The numbers that follow are not calculations or measurements: all are machine-learned estimates of what the specified method would give. Some random noise has been added.

In this work, the binding energy for neutral defects (isolated defects minus complex) for a Sr–Pt defect pair (Sr_Zn–Pt_i) in zinc-blende ZnSe at the ML-predicted HSE level is about 0.9 eV.
Density functional theory with ML-predicted HSE puts the pairing energy (neutral defects, > 0 is attractive) for substitutional Al on the W site adjacent to substitutional P on the Se site in 2H-tungsten diselenide at about 0.4 eV.
ML-predicted HSE predicts the binding energy E$_{b}$ for neutral defects (positive = bound) for a complex of interstitial Al and interstitial Co in diamond cubic Si (Fd-3m) to be 1.5 eV.
Next is the P(O)–Fe(i) pair in cubic scandium sesquioxide (Ia-3, cubic), where ML-predicted HSE puts the pairing energy (positive means attraction) for neutral pair from neutral constituents at 3.09 eV.
Question: For a nearest-neighbor $\mathrm{Pd_{i}}$–$\mathrm{Zr_{i}}$ pair in 4H-SiC, what is the E$_b$ for neutral pair from neutral constituents (positive = bound) in ML-predicted HSE? Answer: about 3.21 eV.
The predicted complex binding energy for neutral defects (positive means attraction) for the bromine–carbon complex (Br_{O}–C_{i}) in quartz (silica) (P3221), using ML-predicted HSE, is 1.9 eV.
The ML-predicted r²SCAN functional places the work of adhesion (energy per area to part the interface into relaxed surfaces, leaving the impurity where the energy is lower) for the interface between Cr (110) and LiCl (001) (rock salt type) containing a sheet density of 9.7e14 N atoms per cm² (remark: not checked against measurements) at 0.2 J m-2.
The ML-predicted HSE result for the E$_{b}$ (energy cost of separating the pair) for neutral defects of the ($\mathrm{Cl_{i}}$–$\mathrm{Ru_{Ti}}$) defect complex in anatase (TiO$_{2}$) is 1.2 eV.
This section concerns a boron–nitrogen defect pair (Bᵢ–N_O) in wurtzite ZnO (P6₃mc), whose E_b for neutral defects (energy cost of separating the pair) in ML-predicted HSE is 2.85 eV.
The ML-predicted r²SCAN relaxed separation energy per unit area for Ni (001) deposited over a sheet density of 1.2e15 Cl atoms per cm² on Y2SiO5 (-111) (X2 oxyorthosilicate type) (remark: not checked against measurements) is about 0.7 J m-2.
If you need the relaxed work of separation (impurity left on the energetically preferred surface) for Ti-ended TiB2 (0001) (aluminium diboride type) covered first with B at an areal density of 2.8 nm^-2 and then with Cu (111) (remark: this method has passed no lab check, and failed one on pairs that react), ML-predicted r2SCAN+rVV10 gives 4.23 J m-2.
Here the binding energy E_b (neutral defects, positive = bound) for the F_Si–B_i center in zinc-blende Si0.5Ge0.5 (long-range-ordered alloy) is given by ML-predicted HSE as 4.2 eV.
The entry for a single AlBe2V defect in diamond cubic Si (Fd-3m) (remark: all defects neutral) records the ML-predicted HSE total vacancy-dopant binding energy as 4.3 eV.
The ML-predicted r²SCAN functional places the segregation energy (negative when the best interface site is more stable than a site inside the semiconductor) for Cr at an interstitial site at the junction of NiSb (NiAs type) and Ge (001) (remark: an idealized interface) at -2.0 eV.
